Machine-learning estimates for materials that may not exist.

Calculations on amorphous Ga–Ge–Sb–Se (5 at.% Ga, 13 at.% Ge, 14 at.% Sb and 68 at.% Se) with ML-r2SCAN+D3 (remark: a learned potential made the glass) yield a formation energy of -0.20 eV atom⁻¹.
With ML-r2SCAN+D3, we obtain for amorphous Si19Ga60Te21 (remark: a learned potential made the glass) a formation energy of -0.21 eV atom⁻¹.
Calculations on amorphous Al0.72Sc0.16Ti0.09Si0.03Ox with ML-r²SCAN (remark: a learned potential made the glass) yield a formation energy of -3.21 eV atom⁻¹.
Calculations on amorphous As64Se27Te9 with ML-r2SCAN+D3 (remark: a learned potential made the glass) yield a formation energy of 0.07 eV atom⁻¹.
With ML-r2SCAN+D3, we obtain for amorphous Ge22As13Te57Ga8 (remark: a learned potential made the glass) a formation energy of 0.00 eV atom⁻¹.
With ML-r²SCAN, we obtain for amorphous Si58La37Ti5 oxynitride with 35% N (remark: a learned potential made the glass) a formation energy of -2.56 eV atom⁻¹.
With ML-r2SCAN+D3, we obtain for amorphous Ge–As–Sb–S (18 at.% Ge, 39 at.% As, 8 at.% Sb and 35 at.% S) (remark: a learned potential made the glass) a formation energy of -0.05 eV atom⁻¹.
With ML-r²SCAN, we obtain for amorphous Si-Al-Ta-O-N (cation ratio Si:Al:Ta = 50:42:8, N/(N+O) = 0.32) (remark: a learned potential made the glass) a formation energy of -2.32 eV atom⁻¹.
Calculations on amorphous As–Te–Se (42 at.% As, 43 at.% Te and 15 at.% Se) with ML-r2SCAN+D3 (remark: a learned potential made the glass) yield a formation energy of 0.09 eV atom⁻¹.
Calculations on amorphous Ta–Te–Se (25 at.% Ta, 6 at.% Te and 69 at.% Se) with ML-r2SCAN+D3 (remark: a learned potential made the glass) yield a formation energy of -0.64 eV atom⁻¹.
With ML-r2SCAN+D3, we obtain for amorphous Ge48Si17Se35 (remark: a learned potential made the glass) a formation energy of -0.08 eV atom⁻¹.
With ML-r²SCAN, we obtain for amorphous Mg-Si-O-N (cation ratio Mg:Si = 51:49, N/(N+O) = 0.16) (remark: a learned potential made the glass) a formation energy of -2.60 eV atom⁻¹.